Approximate values: calculated results with some random noise added.

The approximate HSE prediction for the metastable (2+/1+) level's depth below the conduction band minimum of a vacancy of Ga next to a vacancy of O in InGaZnO4 (P2/m, an ordered alloy) (remark: the host may rearrange around v_Ga–v_O(+2); a lower state of v_Ga–v_O(+2) may be missing) is 2.04 eV.
Our approximate HSE06 (Ansatz, on a learned potential's structure, mesh ang: 24) estimate of the per-defect segregation energy for a Σ5(210) grain boundary in Ir with Cl for its roomy atom is about -2.71 eV.
For Be_Al or Be_Ga at the AlAs/GaAs(001) interface (1.56×10¹⁴ atoms/cm²), the approximate r²SCAN energy on the Al site in the first atomic layer of AlAs relative to the main interface site is about 0.17 eV.
For C on O's site next to C on O's site in HfZrO4 (Pc, an ordered alloy) (remark: a level of C_O–C_O may be missing), the pair binding energy for neutral pair from neutral constituents (positive if bound) expected from approximate HSE is about 5.07 eV.
For the (0/1-) level's depth below the conduction band minimum for a complex of an O interstitial defect and an O interstitial defect in beta-Si3N4 (remark: O_i–O_i can rearrange into a lower defect), the approximate HSE value is 4.14 eV.
The approximate r²SCAN result for the Eb(sol–vac) (attraction positive) of Cu migration by the vacancy mechanism in Nb (Im-3m, bcc, on Nb's site, paired with a vacancy of Nb) is 0.4 eV.
Question: For P6422 TaSi2(0001) on R-3m BaTiF6(11-20) (remark: this method failed a lab check: a barrier's change between two metals on one substrate), what is the Schottky barrier Φp in approximate r²SCAN+rVV10 with HSE06 band edges? Answer: about 5.6 eV.
The approximate r²SCAN value of the migration barrier in the (0 0 1) plane for Sb diffusing interstitially in rhombohedral YOF (R-3m, No. 166, -1 charge state) (remark: In r2SCAN the search met a form with two or more host atoms on other elements' sites, 1.8 eV under the path's top) is about 1.2 eV.
Going by approximate r²SCAN+rVV10 with HSE06 band edges, the electron barrier from MoSe2 into PtSTe for monolayer PtSTe stacked on monolayer MoSe2 should be about -0.14 eV.
Approximate r²SCAN+rVV10 with HSE06 band edges | SrN2O6 (111) on InSe (0001) (P-6m2) | electron barrier from InSe into SrN2O6 | about 0.95 eV
For a complex of a H interstitial defect and the La vacancy in hexagonal La2O3 (remark: the host may rearrange around v_La–H_i(0); the host may rearrange around v_La(0)), the pair binding energy for neutral pair from neutral constituents (positive if bound) at the approximate HSE level of theory is 4.59 eV.
Checked the approximate r²SCAN segregation energy at the most favorable site for Zr in Cu at 500 K and got about -1.1 eV.
